At the ML-r2SCAN level, neutral Vac_O in monoclinic Zn2GeS2O2 in C2 (O-rich growth conditions) shows a formation energy of 3.46 eV.
At the ML-r2SCAN+U level, neutral Vac_O in monoclinic Mo3O7 in C2/c (O-rich growth conditions) shows a formation energy of 4.37 eV.
At the ML-r2SCAN level, a neutral O vacancy in BaNb2O6 in Pbam (O-rich) shows a formation energy of 5.52 eV.
At the ML-r2SCAN level, neutral Vac_Cd in triclinic Bi2Cd3O6 in P-1 (Cd-rich growth conditions) shows a formation energy of 4.25 eV.
At the ML-r2SCAN level, neutral Vac_Hf in monoclinic Hf5Pb2B8 in C2/m (Hf-rich growth conditions) shows a formation energy of 4.37 eV.
At the ML-r2SCAN level, neutral Vac_H in monoclinic C5H5CuN3O6 in C2/c (H-rich growth conditions) shows a formation energy of 2.11 eV.
According to ML-r2SCAN, a neutral Fe vacancy in LiFeIr3Cr in P-6 (Fe-rich) has a formation energy of 2.15 eV.
According to ML-r2SCAN, neutral Vac_Te in monoclinic In2Te3 (indium sesquitelluride) in Cc (Te-rich growth conditions) has a formation energy of 1.21 eV.
At the ML-r2SCAN level, neutral Vac_Pd in rhombohedral Fe4Pd8Ga3Si in R-3m (Pd-rich growth conditions) shows a formation energy of 1.02 eV.
At the ML-r2SCAN level, a neutral Au vacancy in AuB in Pnma (Au-rich) shows a formation energy of 0.92 eV.
According to ML-r2SCAN, neutral Vac_Ti in tetragonal ScTiTaO6 in P4_2nm (Ti-rich growth conditions) has a formation energy of 14.98 eV.
At the ML-r2SCAN level, a neutral Ga vacancy in Sc3PdGa3Si2 in P-62m (Ga-rich) shows a formation energy of 0.65 eV.
According to ML-r2SCAN+rVV10, a neutral Se vacancy in AgSe in P-3m1 (Se-rich) has a formation energy of 0.89 eV.
At the ML-r2SCAN level, neutral Vac_O in rhombohedral NpZrO2 in R-3m (O-rich growth conditions) shows a formation energy of 6.15 eV.
According to ML-r2SCAN, a neutral Cu vacancy in CuPtFe2 in Fm-3m (Cu-rich) has a formation energy of 1.05 eV.
According to ML-r2SCAN, neutral Vac_Ag in cubic AgTe2 in Pa-3 (Ag-rich growth conditions) has a formation energy of 0.60 eV.